# Properties predicted by machine learning for known or invented materials (not simulated directly)

ML-r2SCAN+rVV10 run on tetragonal MoO2(101)/CoPt(101) junction (remark: this method failed a lab check) finished: work of separation = 2.67 J/m²